compound & symmetry & system & theory & remark & result \\
\hline
junction between CdTe0.0625S0.9375 and Cd0.6875Zn0.3125Se grown on InAs0.5625P0.4375(110) & - & - & ML-HSE06 + SOC & this method failed a lab check & hole barrier from the first layer into the second -0.2 eV \\
Fe (110)/LaScO3 (010) interface & - & - & ML-r²SCAN+rVV10 & this method failed a lab check & work of separation 1.8 J/m² \\
Pt (001)/rutile-type TiO2 (100) interface & - & - & ML-r²SCAN+rVV10 with HSE06 band edges & - & electron barrier 0.6 eV \\
ScNbO4 & P2/c, monoclinic & O vacancy (V_O) diffusion, ion charge: -2, path: the easiest & ML-HSE06 on a learned potential's paths & - & migration barrier 1.0 eV \\
InGa7Sb8 & F-43m, cubic & H interstitial (H_i) & an ML model of the study of a defect (r²SCAN+rVV10, against HSE06's band edges) & further charges may be stable & defect's formation energy in mid-gap, under the growth that favours it 2.0 eV \\
BeAl2SnN4 & Cm, monoclinic & Zn interstitial (Zn_i), in the growth that favours it most & ML-r²SCAN with HSE06 band edges & further charges may be stable & formation energy with Fermi level in mid gap 3.7 eV \\
Si (001) with a V2C overlayer & - & - & ML-r²SCAN with HSE06 band edges & this method failed a lab check & electron barrier 0.5 eV \\
junction between Ag0.3125Ga0.6875 and Ge0.625Si0.375 grown on Ge(110) & - & - & ML-HSE06 + SOC & this method failed a lab check & electron barrier from the first layer into the second 0.0 eV \\
TlBrO4 & Pnma, orthorhombic & Br self-interstitial (Br_i), in the growth that favours it most & ML-r²SCAN with HSE06 band edges & further charges may be stable & formation energy with Fermi level in mid gap 1.9 eV \\
PbFeF6 & R-3 & at 300 K & ML-r²SCAN+U & - & isotopically pure lattice thermal conductivity 2.1 W/(m K) \\
PbZn2O4 & Imma, orthorhombic & - & ML-PBEsol & - & electronic permittivity 6.2 \\
InAs/GaAs0.5Sb0.5 on GaSb(001) & - & - & ML-HSE06 + SOC & this method failed a lab check & hole barrier from the first layer into the second -0.4 eV \\
Cs2SO4 & Pnma & (101) surface, from the bulk band edges & ML-HSE06 & - & ionization energy 6.6 eV \\
Ti2Ga3 on Ge(001) & - & - & ML-r²SCAN with HSE06 band edges & this method failed a lab check & electron barrier 0.5 eV \\
a-Sr-Si-Sc-O (cation ratio Sr:Si:Sc = 41:39:20) & - & - & an ML model of a learned potential & - & density 3.6 g/cm³ \\
Tm2Nb2AlV4Si4 & P3m1, trigonal & - & ML-r²SCAN & - & shear modulus 84 GPa \\
amorphous gallium-antimony-selenium (31 at.% Ga, 26 at.% Sb and 43 at.% Se) & - & - & an ML model of a learned potential & - & density 5.1 g/cm³ \\
a-Hf0.9Sc0.1O1.67N0.19 deposited on 3C-SiC & - & - & ML-r²SCAN with hybrid band edges & a learned potential made the glass; this method failed a lab check & electron barrier 2.2 eV \\
amorphous Si44Ca34La22 oxide & - & - & ML-r²SCAN+rVV10 & a learned potential made the glass & Young's modulus 75 GPa \\
tetragonal Ta2Ni (110) on top of trigonal PtS2 (0001) & - & - & ML-r²SCAN+rVV10 & this method failed a lab check & work of separation 3.3 J/m² \\
amorphous SiO2/HfO2 gate stack with 3.6×10¹⁴ cations/cm² in its 50% Ga–50% In oxide dipole layer & - & - & ML-r²SCAN & a learned potential made the glass; this method failed a lab check; the HfO2 is largely crystalline & threshold shift -0.04 V \\
CuNiSbO6 & R-3, rhombohedral & - & ML-HSE06 & - & estimated band gap 1.5 eV \\
CdGe2Br6(001) & C2/m, monoclinic & - & ML-r²SCAN+rVV10 & - & ionization energy 6.5 eV \\
AgSbO3/KTaO3 on Ba0.5Pb0.5TiO3(001) & - & - & an ML model of a dielectric-dependent hybrid + SOC & this method failed a lab check & electron barrier from the first layer into the second 2.1 eV \\